Q: What does ML-r²SCAN give for the Nb3Au/InAlP2(001) contact?
A: The interfacial energy σ is 0.1 J m⁻².